Q: What does ML-DFT (r2SCAN) give for PdBaAsO₆ [P312, No. 149]?
A: The vibrational free energy at 50 K is 67.5 meV/atom.

Task: estimate the ML-r²SCAN+rVV10 result for TiRbCsTe₃ [C2/m, No. 12].
Answer: vibrational free energy at 50 K 15.6 meV/atom

Q: What does ML-DFT (r2SCAN) give for Cs3V4MoAs4O24 [Pm]?
A: The vibrational free energy at 50 K is 72.4 meV/atom.

Task: estimate the ML-r²SCAN+U result for MgAlVO4 [Imma].
Answer: vibrational free energy at 50 K 80.6 meV/atom

Task: estimate the ML-DFT (r2SCAN) result for RhRaTeO₆ [P312, No. 149].
Answer: vibrational free energy at 50 K 66.7 meV/atom

Task: estimate the ML-DFT (r2SCAN) result for AgZnAsO₄ [Cmcm, No. 63].
Answer: vibrational free energy at 50 K 61.6 meV/atom

Q: What does ML-DFT (r2SCAN) give for CsBO₂ [R3̄c, No. 167]?
A: The vibrational free energy at 50 K is 88.2 meV/atom.

Task: estimate the ML-r²SCAN+rVV10 result for Ca3In2GeO4 [Pc].
Answer: vibrational free energy at 50 K 45.9 meV/atom